Surrogate-model predictions

Formula	Case	Functional	Association energy for neutral pair from neutral constituents (positive means attraction) [eV]
rutile O2Sn	nitrogen-scandium pair (N_{O}–Sc_{Sn})	ML-estimated HSE06	0.45